A fitted model's guesses for materials that may not exist

We ran ML-r2SCAN+U on Sr3Y4FeSbS9O4 (C2/c) (at 300 K) and found that its cutoff frequency for 90% of the phonon heat transport is 195 cm^-1. When strontium calcium gadolinium oxide (Sr3CaGd8O16) (Fd-3m) (at 300 K) is calculated with ML-r2SCAN, the cutoff frequency for 90% of the phonon heat transport is 95 cm^-1. We ran ML-r2SCAN on LaMnSbO6 (Pna21) (at 300 K) and found that its cutoff frequency for 90% of the phonon heat transport is 166 cm^-1. When KLiSO4 (P31c) (at 300 K) is calculated with ML-r2SCAN, the cutoff frequency for 90% of the phonon heat transport is 223 cm^-1. When HfP2O7 (Pmn2_1) (at 300 K) is calculated with ML-r2SCAN, the cutoff frequency for 90% of the phonon heat transport is 241 cm^-1. We ran ML-r2SCAN+rVV10 on Zn4CdHg7Te8S4 (Cmc2_1) (at 300 K) and found that its cutoff frequency for 90% of the phonon heat transport is 87 cm^-1. When strontium lead manganese oxide (Sr3PbMnO6) (R-3c) (at 300 K) is calculated with ML-r2SCAN+U, the cutoff frequency for 90% of the phonon heat transport is 188 cm^-1. We ran ML-r2SCAN+rVV10 on TbOBr (P4/nmm) (at 300 K) and found that its cutoff frequency for 90% of the phonon heat transport is 443 cm^-1. When AlZr3F15 (P2) (at 300 K) is calculated with ML-r2SCAN+U, the cutoff frequency for 90% of the phonon heat transport is 254 cm^-1. When Na3NbO4 (P-3) (at 300 K) is calculated with ML-r2SCAN+U, the cutoff frequency for 90% of the phonon heat transport is 180 cm^-1. We ran ML-r2SCAN on Sn2SiO4 (P-3m1) (at 300 K) and found that its cutoff frequency for 90% of the phonon heat transport is 164 cm^-1. We ran ML-r2SCAN+U on CaZnFe2Br8 (Cm) (at 300 K) and found that its cutoff frequency for 90% of the phonon heat transport is 81 cm^-1.